Values estimated by a neural network for materials that may not exist (not simulated directly).

compound, theory, remark, electron barrier height [eV]
BaGeO3(001) [P212121] covered by Li(100) [Im-3m], ML-r2SCAN+rVV10 with HSE06 band edges, this method failed a lab check, 0.20